Estimated by a model fitted to DFT

{"formula": "bulk 2H-MoS2", "case": "Ca on Mo's site next to Ca on Mo's site", "xc": "surrogate HSE06", "remark": "shallow levels aren't counted", "0/-1 thermodynamic level below the CBM [eV]": 0.94}
{"formula": "anatase TiO2", "sg": "I41/amd", "case": "Re_Ti-Si_O pair", "xc": "ML-predicted HSE06", "remark": "shallow levels aren't counted", "CBM-referenced depth of ε(+8/+7) [eV]": 1.89}
{"formula": "monoclinic ZrO2", "case": "Fe_i defect next to the O vacancy", "xc": "surrogate HSE06", "remark": "shallow levels aren't counted", "+2/+1 level below the conduction band minimum [eV]": 1.63}
{"formula": "cuprite Cu2O", "case": "I atom occupying an O site paired with an extra, interstitial Ni atom", "xc": "ML-estimated HSE06", "remark": "shallow levels aren't counted", "distance of the +1/0 level below the conduction band [eV]": 0.73}
{"formula": "zinc-blende GaAs", "sg": "F-43m", "case": "complex of one Mo atom in place of a host Ga atom and one Be atom in place of a host Ga atom at nearest-neighbour separation", "xc": "ML-predicted HSE06", "remark": "shallow levels aren't counted", "0/-1 level below the conduction band minimum [eV]": 0.35}
{"formula": "β-Si3N4", "sg": "P63/m", "case": "C occupying one N site adjacent to the Na interstitial", "xc": "ML-HSE06", "remark": "shallow levels aren't counted", "+1/0 thermodynamic level below the CBM [eV]": 4.58}
{"formula": "m-HfO2", "case": "substitutional Ba on the Hf sublattice next to a Ni atom at an interstitial site", "xc": "ML-predicted HSE06", "remark": "shallow levels aren't counted", "transition level below conduction band (+3/+2) [eV]": 5.04}
{"formula": "hexagonal La2O3", "sg": "P-3m1", "case": "substitutional Ca on the La site with Zr at a site normally held by La as its nearest neighbour", "xc": "surrogate HSE06", "remark": "shallow levels aren't counted", "transition level below conduction band (+1/0) [eV]": 4.65}
{"formula": "zinc-blende InP", "sg": "F-43m", "case": "Ga at a P site paired with the P vacancy", "xc": "ML-predicted HSE06", "remark": "shallow levels aren't counted", "0/-1 transition level relative to the CBM (downward) [eV]": 0.44}
{"formula": "wurtzite GaN", "sg": "P63mc", "case": "nearest-neighbour pair of one Cu atom in an interstitial position and the Ga_i defect", "xc": "estimated HSE06", "remark": "shallow levels aren't counted", "energy of the +4/+2 transition below the conduction band bottom [eV]": 2.01}
{"formula": "bixbyite In2O3", "case": "single O interstitial and Sr occupying one In site on neighbouring sites", "xc": "estimated HSE06", "remark": "shallow levels aren't counted", "transition level below conduction band (0/-1) [eV]": 1}
{"formula": "fluorite CaF2", "case": "nearest-neighbor pair of a Ni interstitial and Sn on the Ca site", "xc": "estimated HSE06", "remark": "shallow levels aren't counted", "charge transition level (+2/0) below the conduction band minimum [eV]": 4.12}
{"formula": "bulk 2H-WSe2", "case": "extra, interstitial Ni atom beside a Ni_i interstitial", "xc": "ML-predicted HSE06", "remark": "shallow levels aren't counted", "distance of the +2/+1 level below the conduction band [eV]": 1.09}
{"formula": "4H-SiC", "case": "nearest-neighbour pair of Cl occupying one Si site and C on the Si sublattice", "xc": "ML-predicted HSE06", "remark": "shallow levels aren't counted", "ε(+2/+1) measured down from the conduction band edge [eV]": 1.82}
{"formula": "corundum (Al2O3)", "case": "interstitial Cl atom directly beside the F_O substitutional defect", "xc": "ML-estimated HSE06", "remark": "shallow levels aren't counted", "transition level below conduction band (+1/0) [eV]": 4.36}